Properties predicted by machine learning for real and hypothetical materials (not calculations):

ML-r2SCAN with HSE06's shift run on amorphous P20Si73Se7 (remark: a learned potential made the glass; this method failed a lab check) finished: estimated Tauc band gap = 1.34 eV
ML-r2SCAN with HSE06's shift run on a-Ti₃₄Ge₃₀Se₃₆ (remark: a learned potential made the glass; this method failed a lab check) finished: estimated Tauc band gap = 1.78 eV
ML-r2SCAN with HSE06's shift run on a-(Al₂O₃)₀.₇₅(Y₂O₃)₀.₂₅ (remark: a learned potential made the glass; this method failed a lab check) finished: estimated Tauc band gap = 5.80 eV
ML-r2SCAN with HSE06's shift run on a-Si₀.₅₇Al₀.₄₃O₀.₇₃₁N₀.₇₀₃ (remark: a learned potential made the glass; this method failed a lab check) finished: estimated Tauc band gap = 5.09 eV
ML-r2SCAN with HSE06's shift run on amorphous Hf61La21Ti18 oxide (remark: a learned potential made the glass; this method failed a lab check) finished: estimated Tauc band gap = 4.48 eV
ML-r2SCAN with HSE06's shift run on amorphous Al46Sr26Si17Zr11 oxide (remark: a learned potential made the glass; this method failed a lab check) finished: estimated Tauc band gap = 5.75 eV
ML-r2SCAN with HSE06's shift run on Al0.45La0.19Sc0.19Si0.17O1.585 glass (remark: a learned potential made the glass; this method failed a lab check) finished: estimated Tauc band gap = 6.13 eV
ML-r2SCAN with HSE06's shift run on a-Li₀.₇₉Zr₀.₂₁O₀.₇₅₅N₀.₀₄ (remark: a learned potential made the glass; this method failed a lab check) finished: estimated Tauc band gap = 4.70 eV
ML-r2SCAN with HSE06's shift run on a-(La₂O₃)₀.₅₃₈(ZnO)₀.₃₅₄(SrO)₀.₁₀₈ (remark: a learned potential made the glass; this method failed a lab check) finished: estimated Tauc band gap = 4.43 eV
ML-r2SCAN with HSE06's shift run on a-(P₂O₅)₀.₃₆₁(SiO₂)₀.₄₃₅(ZnO)₀.₂₀₄ (remark: a learned potential made the glass; this method failed a lab check) finished: estimated Tauc band gap = 6.41 eV
ML-r2SCAN with HSE06's shift run on a-Sn₂₂Ge₂₂Se₅₆ (remark: a learned potential made the glass; this method failed a lab check) finished: estimated Tauc band gap = 1.13 eV
ML-r2SCAN with HSE06's shift run on a-(SiO₂)₀.₆₇₈(GeO₂)₀.₂₁₁(Al₂O₃)₀.₀₆₇(Ta₂O₅)₀.₀₄₄ (remark: a learned potential made the glass; this method failed a lab check) finished: estimated Tauc band gap = 5.69 eV
ML-r2SCAN with HSE06's shift run on a-(TiO₂)₀.₈₃₇(Nb₂O₅)₀.₁₆₃ (remark: a learned potential made the glass; this method failed a lab check) finished: estimated Tauc band gap = 4.03 eV
ML-r2SCAN with HSE06's shift run on a-(Nb₂O₅)₀.₅₅(SiO₂)₀.₄₅ (remark: a learned potential made the glass; this method failed a lab check) finished: estimated Tauc band gap = 4.34 eV
ML-r2SCAN with HSE06's shift run on a-Na₀.₇₆Si₀.₁₈Zr₀.₀₆O₀.₃₄₄N₀.₃₄₄ (remark: a learned potential made the glass; this method failed a lab check) finished: estimated Tauc band gap = 2.89 eV
ML-r2SCAN with HSE06's shift run on a-La₆As₁₄Te₈₀ (remark: a learned potential made the glass; this method failed a lab check) finished: estimated Tauc band gap = 0.64 eV
ML-r2SCAN with HSE06's shift run on a-Zn₀.₆₉Zr₀.₃₁O₀.₉₅₃N₀.₂₃₈ (remark: a learned potential made the glass; this method failed a lab check) finished: estimated Tauc band gap = 3.03 eV
ML-r2SCAN with HSE06's shift run on a-Al₀.₆₂Si₀.₃₈O₀.₉₇₂N₀.₄₇₉ (remark: a learned potential made the glass; this method failed a lab check) finished: estimated Tauc band gap = 5.15 eV
ML-r2SCAN with HSE06's shift run on a-In₁₉Te₃₆Se₄₅ (remark: a learned potential made the glass; this method failed a lab check) finished: estimated Tauc band gap = 0.82 eV
ML-r2SCAN with HSE06's shift run on a-(HfO₂)₀.₈₄(La₂O₃)₀.₀₆₄(TiO₂)₀.₀₉₆ (remark: a learned potential made the glass; this method failed a lab check) finished: estimated Tauc band gap = 4.53 eV
ML-r2SCAN with HSE06's shift run on amorphous Si72Ge24P4 oxide (remark: a learned potential made the glass; this method failed a lab check) finished: estimated Tauc band gap = 6.05 eV
ML-r2SCAN with HSE06's shift run on amorphous As20Ge18Se44Ga18 (remark: a learned potential made the glass; this method failed a lab check) finished: estimated Tauc band gap = 1.22 eV
ML-r2SCAN with HSE06's shift run on a-(TiO₂)₀.₈₄₄(Na₂O)₀.₁₂₁(B₂O₃)₀.₀₃₅ (remark: a learned potential made the glass; this method failed a lab check) finished: estimated Tauc band gap = 4.14 eV
ML-r2SCAN with HSE06's shift run on a-(Sc₂O₃)₀.₇₄(Ta₂O₅)₀.₀₉₆(Al₂O₃)₀.₀₈₇(SiO₂)₀.₀₇₇ (remark: a learned potential made the glass; this method failed a lab check) finished: estimated Tauc band gap = 5.29 eV
ML-r2SCAN with HSE06's shift run on amorphous P78N22 oxynitride with 50% N (remark: a learned potential made the glass; this method failed a lab check) finished: estimated Tauc band gap = 5.50 eV
ML-r2SCAN with HSE06's shift run on a-La₀.₈₈Hf₀.₁₂O₀.₈₂₉N₀.₄₈₇ (remark: a learned potential made the glass; this method failed a lab check) finished: estimated Tauc band gap = 2.90 eV
ML-r2SCAN with HSE06's shift run on a-(BaO)₀.₅₄(Ta₂O₅)₀.₂₂₇(HfO₂)₀.₂₃₃ (remark: a learned potential made the glass; this method failed a lab check) finished: estimated Tauc band gap = 5.29 eV
ML-r2SCAN with HSE06's shift run on amorphous In13Se70S17 (remark: a learned potential made the glass; this method failed a lab check) finished: estimated Tauc band gap = 1.36 eV
ML-r2SCAN with HSE06's shift run on Zn0.45Al0.36La0.19O1.275 glass (remark: a learned potential made the glass; this method failed a lab check) finished: estimated Tauc band gap = 4.08 eV
ML-r2SCAN with HSE06's shift run on a-Ga₀.₄₃Hf₀.₄₃Al₀.₁₄O₁.₃₁₂N₀.₂₆₉ (remark: a learned potential made the glass; this method failed a lab check) finished: estimated Tauc band gap = 4.06 eV
ML-r2SCAN with HSE06's shift run on a-Si₀.₄₉Zr₀.₂₉Al₀.₁₃B₀.₀₉O₀.₂₂₇N₁.₁₀₉ (remark: a learned potential made the glass; this method failed a lab check) finished: estimated Tauc band gap = 3.38 eV
ML-r2SCAN with HSE06's shift run on amorphous Al57Si27Ca16 oxide (remark: a learned potential made the glass; this method failed a lab check) finished: estimated Tauc band gap = 6.07 eV